Estimated by a model fitted to DFT

1. film of NiCl$_2$ (0001) on monoclinic Ga$_2$O$_3$ (100): ML-r²SCAN+rVV10 work of separation 0.3 J/m²
2. film of HfB$_{12}$ (111) on hexagonal BN (0001): ML-r²SCAN+rVV10 (remark: this method failed a lab check: work of separation) work of separation 0.4 J/m²